Estimates, from a fitted model

Columns: ML-estimated electron affinity χ [eV]; ML-estimated Debye temperature [kelvin]; ML-estimated formation enthalpy per atom [eV per atom]; ML-estimated bandgap [eV]; ML-estimated highest phonon frequency [cm⁻¹]
HgH4C3TeIN3, 3.3 149 0.10 2.6 3072
CsNa2As (cesium sodium arsenide), 1.4 174 -0.50 0.70 162
Ag0.8K0.2Br (silver potassium bromide), 3.7 134 -0.80 2.7 150